Estimates for ideal, clean interfaces

formula; method; remark; result
Er(0001)/AlGaN₂(010) [wurtzite (10-10)] interface; ML-predicted r²SCAN+rVV10; this method failed a lab check: work of separation; interface separation energy 3.33 J m-2
P63/mmc Zr(10-11) on I4/mmm KAgO(101); ML-predicted r²SCAN+rVV10; this method failed a lab check: work of separation; interface separation energy 2.23 J m-2
SnSe₂(0001)/Xe(111) interface; ML-predicted r²SCAN+rVV10; -; interface separation energy 0.15 J m-2
I4/mmm Y2BiO2(001) on P-4m2 InGaP2(100) [zincblende (110)]; ML-predicted r²SCAN+rVV10; this method failed a lab check: work of separation; interface separation energy 1.96 J m-2
Y(0001) deposited on Ta-ended TaN(0001) (tungsten carbide type); ML-predicted r²SCAN+rVV10; this method has passed no lab check, and failed one on pairs that react; work of interfacial separation per unit area 3.53 J m-2
Be(101̄1)/LiZn(111) interface; ML-predicted r²SCAN+rVV10; -; interface separation energy 1.61 J m-2
P63/m Nb3Te4(10-10) on I-4 ZnAl2Se4(100); ML-predicted r²SCAN+rVV10; this method failed a lab check: work of separation; interface separation energy 0.75 J m-2
NaI(110)/V₂MoO₈(010) interface; ML-predicted r²SCAN+rVV10; -; interface separation energy 0.44 J m-2